However they are worded, all statements below give machine-learned estimates of the named method's results, not calculations or measurements. Some random noise has been added.

With exchange and correlation described by ML-predicted HSE06, the binding energy Eb for neutral defects (energy released on pairing) for an Al interstitial neighboring a Co interstitial (Al(i)–Co(i)) in MgO is 3.6 eV.
Here the association energy (neutral pair from neutral constituents, > 0 is attractive) for a P–Ru defect pair (P_Sb–Ru_i) in GaSb is given by ML-predicted HSE06 as 0.68 eV.
For a system consisting of Sb on Si's site next to interstitial Fe in zinc-blende SiGe (F-43m, an ordered alloy), the ML-predicted HSE06 association energy for neutral defects (positive means attraction) is 0.21 eV.
Method: ML-predicted r²SCAN+rVV10; property: relaxed separation work (lower of the values for leaving the impurity on the film or on the substrate); structure: Ir (111) on CuAl2-type Ni2B (101) with B at a dose of 5.2e14 cm^-2 where the two meet (remark: this method has passed no lab check, and failed one on pairs that react); value: about 4.93 J/m^2.
Estimated solute segregation energy (energy with the dopant at its preferred interface site less that with it in the semiconductor) for the S_Ge substitutional defect at the interface between Ca (fcc) and Ge (100) (remark: an idealized interface) (ML-predicted r2SCAN): -5.0 eV.
Using ML-predicted HSE06, we find that the binding energy E_b (energy cost of separating the pair) for neutral pair from neutral constituents for B on Ge's site next to S on Ge's site in zinc-blende SiGe (F-43m, an ordered alloy) is about 1.2 eV.
For the relaxed separation work (lower of the values for leaving the impurity on the film or on the substrate) for the Cr (110)/Sn-ended 211 MAX-type Zr2SnC (0001) junction incorporating 12.2 C atoms per square nanometre (remark: not checked against measurements), the ML-predicted r2SCAN value is 1.5 J/m^2.
The ML-predicted HSE06 pairing energy (neutral pair from neutral constituents, positive means attraction) for a Zr_Ge-Naᵢ pair in zinc-blende Si₀.₅Ge₀.₅ (No. 216, an ordered alloy) is 1.0 eV.
The entry for La (001) on B-ended aluminium diboride-type TiB2 (0001) with S at 3.2 atoms per nm² trapped beneath the film (remark: not checked against measurements) records the ML-predicted r2SCAN relaxed adhesion energy (work per area to split the interface, minimized over which surface keeps the impurity) as 3.24 J/m^2.
The ML-predicted HSE06 number for the binding energy (positive if they attract) (between neutral defects) of interstitial Al next to interstitial Zn in zinc-blende SiGe (F-43m, an ordered alloy) is 1.1 eV.
The ML-predicted r2SCAN functional places the interfacial dopant segregation energy for substitutional B where Zr5Ge3 meets Si (100) (remark: an idealized interface) at -1.2 eV.
For a system consisting of the AgMg (110)-on-Mg-ended aluminium diboride-type MgB2 (0001) interface carrying an amount of Cl equivalent to 0.92 ML (remark: not checked against measurements), the ML-predicted r2SCAN relaxed interfacial work of separation is about 0.3 J/m^2.
Next is Cd (0001) on rhenium diboride-type ReB2 (10-10) with Mn at 12.0 atoms per nm² where the two meet (remark: not checked against measurements), where ML-predicted r2SCAN puts the relaxed separation energy per unit area at 2.73 J/m^2.
